Estimates, from a fitted model

Columns: ML-estimated lattice constant a [Å]; ML-estimated modulus of rigidity [GPa]
Sn4Cu8S3 [P63mc, No. 186] = 5.219 27
Ga8Fe4Sm [I4/mmm, No. 139] = 8.28 60
KRb2YF6 [Fm-3m] = 8.90 16
LaScSi [I4/mmm] = 4.294 39
TlGaC4N4 [I41/a, No. 88] = 8.62 6.2
NiAl4.5Ga1.5Te10 [Fd-3m, No. 227] = 10.05 17
SrTi0.12Zr0.88O3 [I4/mcm] = 5.333 90
Mo2.63Al0.18O2.8N1.2 [Fd-3m, No. 227] = 8.32 80
Fe4CrAl8 [I4/mmm, No. 139] = 7.18 78
CeGe4Pt8Au [I4/mcm] = 8.82 45
SnCoCu2Te4 [I-42m, No. 121] = 6.027 20
Al3YH12 [Fm-3c, No. 226] = 7.53 26
MoAs [I41md, No. 109] = 3.559 100
In4H12AuN [P4/nmm] = 7.12 10
CuH2Cr2I2ClO2 [I41/acd, No. 142] = 7.53 15
Eu3In2 [P4/mbm] = 8.83 16